Estimates, from a fitted model

# ML-estimated work function φ [electron-volts]; ML-estimated average volume per atom [Å^3]; ML-estimated thermal conductivity [W/(m K)]; ML-estimated Youngs modulus [GPa]
Mn2Ge = 4.2 13.61 7.0 140
CoMoC2 = 4.6 9.44 29 390
Li3Sb2In = 4.0 23.0 3.4 56
La0.51Ca0.49B6 = 2.8 9.81 41 340
Sr6SnBi2Se8S2 = 4.4 28.6 0.47 54
CdC3SeBrN3F4 = 5.5 17.79 1.2 16
CdAgTeF = 5.2 20.2 0.74 39
NbAl6 = 4.4 16.39 34 200
Y3SrSi2 = 2.2 26.9 3.6 90
CdH2C2BrS3 = 4.8 18.62 1.3 20
Si0.6N0.4 = 4.4 12.66 30 240
Sn3Pt2Se9 = 5.3 24.0 3.2 53
Sm2Zn4S5Se2 = 5.1 22.0 1.3 79
Pd0.25Ir0.75 (Fm-3m) = 5.4 14.18 120 400
Ag1.2Cs0.8ZrS3 = 3.7 24.5 0.64 51
Cd2SbF = 4.5 21.7 1.9 34
CoBi(GeSe3)2 = 5.2 24.4 1.1 47
Zr3Se4 = 4.0 22.3 5.7 100
Zn13Cr3Rh = 4.3 14.36 10 140
SrNi4 = 3.4 14.97 23 120
GdScRu2 = 3.7 18.32 45 120
Hg3BiPSe3 = 5.0 26.6 0.45 28
Ti3Br = 3.8 18.01 3.0 120
Cs2H5C10F = 3.8 14.04 1.9 16